compound  theory  barrier height for holes going from AgCoO2 to PbS [eV]
P63/mmc AgCoO2(0001) on Fm-3m PbS(100), fit 2  ML-r2SCAN+rVV10 with HSE06 band edges  -0.5